Estimated by a model fitted to DFT

## h-BN, pair made of a substitutional Sn impurity at the B site and a substitutional Al impurity at the B site
surrogate hybrid DFT (HSE06) results
Eb (Al_B× + Sn_B• ⇌ (Al_B-Sn_B)•, > 0 is attractive): 0.11 eV

## 2H-MoS2, pair made of a substitutional Ni impurity at the Mo site and a substitutional Ge impurity at the Mo site
ML-predicted hybrid DFT (HSE06) results
Eb (Fermi energy at mid-gap, > 0 is attractive): 0.05 eV

## wurtzite BeO (P63mc, no. 186), pair made of a missing O atom and a substitutional Nb impurity at the Be site
ML-estimated hybrid DFT (HSE06) results
Eb (Nb_Be• + V_O•• ⇌ (Nb_Be-V_O)•••, > 0 is attractive): 0.29 eV

## theta-Al2O3 (C2/m, no. 12), pair made of Co at an interstitial site and a substitutional Hf impurity at the Al site
surrogate hybrid DFT (HSE06) results
Eb (neutral defects, > 0 is attractive): 1.22 eV

## monoclinic HfO2 (P21/c, no. 14), Bi_i migration, q = +1
ML-DFT (r2SCAN) results
migration barrier: 2.09 eV

## quartz-type GeO2, pair made of a substitutional Ga impurity at the O site and a substitutional C impurity at the Ge site
ML-estimated hybrid DFT (HSE06) results
Eb (C_Ge× + Ga_O× ⇌ (C_Ge-Ga_O)×, > 0 is attractive): 2.13 eV

## diamond-cubic Ge (Fd-3m, no. 227), diffusion of the Ti_Ge-V_Ge complex, q = 0
estimated hybrid DFT (HSE06) results
migration barrier: 1.41 eV

## zinc-blende AsGa, pair made of a missing Ga atom and a substitutional Se impurity at the As site
ML-estimated hybrid DFT (HSE06) results
remark: shallow levels aren't counted
(1−/2−) charge transition level above the VBM: 0.45 eV

## diamond (C), pair made of F at an interstitial site and F at a substitutional site
ML-estimated hybrid DFT (HSE06) results
Eb (F_C× + F_i′ ⇌ (F_C-F_i)′, > 0 is attractive): 2.82 eV

## rutile O2Ti (P42/mnm, no. 136), pair made of a substitutional P impurity at the O site and a substitutional Li impurity at the Ti site
ML-predicted hybrid DFT (HSE06) results
remark: shallow levels aren't counted
(4+/2+) charge transition level above the VBM: 1.57 eV

## 3C-CSi (F-43m, no. 216), pair made of a substitutional Ga impurity at the C site and a substitutional Cl impurity at the C site
ML-predicted hybrid DFT (HSE06) results
Eb (Cl_C•• + Ga_C′ ⇌ (Cl_C-Ga_C)•, > 0 is attractive): 1.07 eV

## ZrN (Fm-3m), Fe migration by the vacancy mechanism, rock-salt, on Zr's site, paired with a vacancy of Zr
estimated DFT (r2SCAN) results
migration barrier: 3.4 eV